Neural-network predictions for real and hypothetical materials (not first-principles results)

Crystal  Space group  Case  Method  E<sub>vac</sub> − E<sub>VBM</sub> [eV]
Zn<sub>2</sub>TeS  P3  (11-21) facet, from the bulk band edges  ML-r²SCAN  5.6
InGaSeS  P3m1  (0001) surface, from the bulk band edges  ML-HSE06  5.8
Ag<sub>3</sub>ReO<sub>4</sub>Te  P2<sub>1</sub>2<sub>1</sub>2<sub>1</sub>  (111) facet, from the bulk band edges  ML-r²SCAN  5.7
K<sub>4</sub>Ti<sub>2</sub>Ge<sub>2</sub>BiBO<sub>13</sub>  P3m1  (10-11) facet, from the bulk band edges  ML-HSE06  6.1
LiBa<sub>4</sub>W<sub>2</sub>N<sub>7</sub>  P2/c  (120) facet, from the bulk band edges  ML-r²SCAN  2.6
Mn<sub>3</sub>ClF<sub>5</sub>  R32  (0001) facet, from the bulk band edges  ML-r2SCAN+U  7.2
Mg<sub>2</sub>HgBeS<sub>4</sub>  I-42m  (102) facet, from the bulk band edges  ML-HSE06  6.9
Li<sub>6</sub>Be<sub>8</sub>O<sub>11</sub>  P-1  (100) facet, from the bulk band edges  ML-HSE06  6.7